Estimated by a model fitted to DFT

Y3Al5O12 in Ia-3d, +3 state of mobile interstitial Ga, garnet by ML-estimated r2SCAN -> long-range migration barrier 0.84 eV
rutile GeO2, interstitially diffusing Mo [+2] by ML-r2SCAN -> energy barrier for diffusion (excluding formation) 1.52 eV
C in Fd-3m, Ga migration by the vacancy mechanism, diamond-cubic, on C's site, paired with a vacancy of C, charge 0 by ML-r2SCAN -> kinetic barrier to long-range diffusion 8.14 eV
SrTiO3 in I4/mcm, N on the O site paired with a O vacancy in charge state +3, tetragonal by estimated r2SCAN -> diffusion barrier 1.05 eV
HfO2 in P21/c, migration of interstitial Cr, monoclinic, charge +1 by ML-predicted r2SCAN -> energy barrier for diffusion (excluding formation) 2.84 eV
zinc-blende ZnSe, -1 state of P on Se moving with a neighbouring V_Se by ML-r2SCAN -> kinetic barrier to long-range diffusion 2.28 eV
SiC in P63mc, +2 state of Cr_Si–V_Si pair, 4H by surrogate r2SCAN -> migration barrier 5.56 eV
InGaAs2, He interstitial with charge +2, ordered zinc-blende by ML-r2SCAN -> migration barrier 0.71 eV
β-Si3N4, Pd atom at an interstitial site with charge +1 by ML-HSE06 -> activation energy for migration 0.28 eV
wurtzite ZnO, C_int carrying total charge -2 by ML-r2SCAN -> activation energy for migration 1.42 eV
YF3 in Pnma, Ge in interstitial configuration, q = +4, orthorhombic by ML-predicted HSE06 -> long-range migration barrier 1.94 eV
AlAs in F-43m, Li_Al with a neighbouring V_Al [-5], zinc-blende by ML-predicted r2SCAN -> kinetic barrier to long-range diffusion 1.71 eV